{"compound": "amorphous Hf45Ni42Ti13 oxide", "method": "ML-r2SCAN+rVV10", "remark": "a learned potential made the glass", "ΔE_form [eV per atom]": -3.04}
{"compound": "amorphous Hf61Zr22Fe17 oxide", "method": "ML-r2SCAN+rVV10", "remark": "a learned potential made the glass", "ΔE_form [eV per atom]": -3.50}